# Predictions of a model fitted to DFT for possibly hypothetical materials (not simulated directly)

## (110)-oriented Nb$_{7}$Mo$_{4}$RuO$_{32}$ surface [P1, no. 1]
ML-r2SCAN results
surface energy: 0.65 J/m2

## (011)-oriented MgAs$_{2}$O$_{2}$F$_{4}$ surface [Pmmn, no. 59]
ML-r2SCAN+rVV10 results
surface energy: 0.34 J/m2